Estimates, from a fitted model

Columns: ML-estimated static dielectric constant; ML-estimated volume per atom [Å³]; ML-estimated compression modulus [gigapascals]
Bi3BMoO9 = 35.6 13.71 63
LiSi3 = 16.2 17.85 68
BeIrLi2O4 = 12.7 8.86 118
Cl12Cs3La3O8Sr8 = 11.0 25.3 39.5
HfLa2MgO6 = 24.9 13.06 145
Ca5O15P4 = 11.9 11.93 93
Ba2DyO6Ta = 35.3 15.15 155
monoclinic HgMgNa2O8P2 (P21/c, no. 14) = 8.6 11.81 79
Pb0.66Sn0.34Te = 466 32.6 41.0
Ga5C3N = 18.6 12.42 143
Ca3O15Sr2Ta4 = 34.6 13.19 125
Ca3ErNb3O12 = 26.1 12.63 135
cubic Ba2InNbLa0.0216Nd0.0144O6.054 (Fm-3m, no. 225) = 30.5 14.32 148
Ba2Tb0.9Ce0.018Er0.1NbO6.04 = 41.1 15.17 144
Ag2Sb2PbO7 = 18.7 13.74 111
cubic Mg0.91Fe0.09O (Fm-3m, no. 225) = 10.6 9.51 165
AgTa0.7Nb0.3O3 = 360 12.21 159
Ca2Ni3O5 = 12.5 10.83 141
Al6Au4Cu3O18 = 9.1 10.60 151
monoclinic Mg3MoO6 (P21/c, no. 14) = 15.4 10.51 138
NiO4Y2 = 18.9 12.10 152
CaNO10Sb2Ta3 = 66 13.39 112
O3SiY = 9.9 12.74 142
Ca2CrMgO6 = 15.5 11.46 128